Machine-learning estimates for known or invented materials (not first-principles results)

tetragonal K3Mg3Zr3Cu9Sb8 (I-42d, no. 122) by ML-r²SCAN shifted to the HSE06 gap => nc(589 nm) 4.36
Ta6NbW5 (Cmmm) by ML-r2SCAN => imaginary part of the interband dielectric function at 3 eV 17.3
tetragonal LaScAuGa2 (P4/nmm, no. 129) by ML-r2SCAN => DOS at the Fermi level 0.558 per eV per atom
rhombohedral K3Y3ThTe8 (R-3m, no. 166) by ML-r²SCAN+rVV10 => crystal binding energy relative to isolated atoms 4.43 eV/atom